Within ML-r2SCAN, Cs3Ba2NpO6 (C2/m, #12) is found to have a B_0 of 53 GPa.